Q: What does ML-DFT-r2SCAN give for a (210)-oriented RhLa3 surface (P41212, #92)?
A: The directionally averaged tensile surface stress is 0.61 N/m.

Task: estimate the ML-r2SCAN+rVV10 result for Na3InSe3 (P42/ncm, #138) (300 K).
Answer: median phonon mean free path for heat conduction 9.3 nm

Task: estimate the ML-r2SCAN+rVV10 with HSE06 band edges result for a Nb substitutional on W (Nb_W) in ordered W0.5Mo0.5S2 (Amm2, #38) (remark: further charges may be stable).
Answer: (0/-) thermodynamic transition level below the conduction band edge 1.49 eV

Task: estimate the ML-DFT-r2SCAN result for ZrRhAl2 (Cmcm, #63).
Answer: lowest bare plasma energy over all polarisations 3.19 eV